Neural-network predictions for known or invented materials:

When the Li3O12ReTc2 (1 1 0) surface (Pmn21, no. 31) (from the bulk band edges) is calculated with ML-r2SCAN, the E_vac − E_VBM is 8.38 eV.
We ran ML-r2SCAN on BiNb3(PO4)6 (R3) and found that its shear modulus μ is 34.2 GPa.
When the interface between YPd3 and N-terminated diamond(111) is calculated with ML-r2SCAN with HSE06 band edges (remark: this method failed a lab check), the electron barrier height is 0.89 eV.
When the (211) surface of TaFe2B2 (P4/mbm) is calculated with an ML model of the study of adsorption in HSE06+D4 (starting from r2SCAN's structures), the E_ads(H) from HSE06+D4 is -1.05 eV.
We ran ML-r2SCAN on the interface between IrTe2 and InGaAs2(001) and found that its energy per unit interface area is 0.68 J/m^2.
When bcc W(110)/orthorhombic Ag3PS4(010) is calculated with ML-r2SCAN+rVV10 with HSE06 band edges (remark: this method failed a lab check), the electron barrier height is 1.39 eV.
When Al2AmBrO4 (P4/mmm, no. 123) is calculated with ML-r2SCAN, the average electron effective mass is 13.1 m0.
When amorphous Ge41Si14Se45 is calculated with ML-r2SCAN (remark: a learned potential made the glass), the static relative permittivity εr is 15.5.
When Ag in dilute solid solution in elemental cadmium (I4/mmm, no. 139) is calculated with ML-r2SCAN, the solution energy E_sol (elemental solute reference) is 0.22 eV.
We ran an ML model of a learned potential on amorphous Si0.54La0.39Ti0.07O1.547N0.172 and found that its density is 4.23 g cm⁻³.
We ran ML-HSE06 on an oxygen monovacancy (V_O) in strontium gallate (P21/m, no. 11) (remark: further charges may be stable) and found that its (+1/0) level relative to the valence band maximum is 3.39 eV.
We ran ML-r2SCAN+rVV10 with HSE06 band edges on the perovskite LaRhO3(100)/cubic AlAs(110) heterojunction and found that its valence band offset (LaRhO3 relative to AlAs) is -0.72 eV.
We ran ML-r2SCAN on HfFeS (P4/nmm) and found that its shear modulus μ is 82 GPa.
We ran ML-HSE06 on Bi4Hg2MgO3S6 (P-1, no. 2) and found that its high-frequency dielectric constant is 8.5.
We ran ML-r2SCAN on As/Si site exchange in As5AuSi (P4/mmm, no. 123) (charge: 0) and found that its close anti-site pair energy is 0.57 eV.
We ran ML-r2SCAN+rVV10 on pyrite-type CuS2(110) with a C15 LuIr2(100) overlayer (remark: this method failed a lab check) and found that its work of separation is 3.74 J/m^2.
We ran an ML model of a dielectric-dependent hybrid+SOC on the β-Al0.75In0.5Ga0.75O3/β-AlIn0.5Ga0.5O3 interface, pseudomorphic on β-Al0.75In0.5Ga0.75O3(010) (remark: this method failed a lab check) and found that its conduction band offset (β-AlIn0.5Ga0.5O3 relative to β-Al0.75In0.5Ga0.75O3) is 0.07 eV.
When cubic RuAl(110)/ScPO4(100) (I-4) is calculated with ML-r2SCAN+rVV10 with HSE06 band edges (remark: this method failed a lab check), the electron barrier height is 2.47 eV.
We ran ML-HSE06+SOC on In0.9375Al0.0625As0.3125P0.6875/In0.4375Al0.5625As on In0.5625Al0.4375P(001) (remark: this method failed a lab check) and found that its conduction band offset (In0.4375Al0.5625As relative to In0.9375Al0.0625As0.3125P0.6875) is 0.44 eV.
When CoK2O4Zn (Pc, no. 7) is calculated with ML-r2SCANh, the high-frequency dielectric constant is 3.55.
We ran ML-r2SCAN+rVV10 on K(110) on Zr-ended CaZrO3(010) (remark: this method failed a lab check) and found that its work of separation is 0.59 J/m^2.
When a neutral Ag vacancy in AgZn2InS4 (I-42m) (Ag-rich) is calculated with ML-r2SCAN+rVV10, the formation enthalpy is 1.27 eV.
When AsBa2Pt (R-3m, no. 166) is calculated with ML-r2SCAN, the shear modulus μ is 9.1 GPa.
We ran ML-r2SCAN on Ir15NiRu2S2Y3 (P-1, no. 2) and found that its estimated band gap Eg is 0.00 eV.
We ran ML-r2SCAN with HSE06 band edges on SrSi on Ga2AsSb(110) (remark: this method failed a lab check) and found that its electron barrier height is 0.04 eV.
We ran ML-r2SCAN+rVV10 on Al4As8Ba3Sr3 (I4/mcm, no. 140) (for T = 300 K) and found that its κ_lat without phonon-isotope scattering is 1.42 W/(m·K).
We ran ML-r2SCAN+rVV10 on the Ba2CdTe3 (2 0 -1) surface (P2, no. 3) (from the bulk band edges) and found that its E_vac − E_VBM is 4.68 eV.
We ran ML-r2SCAN+rVV10 on Sn2Se3 (R-3) and found that its hole mass is 0.69 m0.
We ran ML-HSE06 on the zinc silicon nitride (1 1 0) surface (Pna21, no. 33) (from the bulk band edges) and found that its E_vac − E_VBM is 7.18 eV.
We ran ML-r2SCAN+rVV10 with HSE06 band edges on tetragonal Ta5Si3(211)/zircon-type HfSiO4(100) (remark: this method failed a lab check) and found that its electron barrier height is 2.31 eV.
We ran ML-RPBE on the Cd2Se4Sn (1 0 1) surface (Imma, no. 74) and found that its O adsorption energy (RPBE) is 1.81 eV.
When the InAlP (68.75% In)/AlAsP (50% P) interface, pseudomorphic on GaAs(110) is calculated with ML-HSE06+SOC (remark: this method failed a lab check), the conduction band offset (AlAs0.5P0.5 relative to In0.6875Al0.3125P) is -0.19 eV.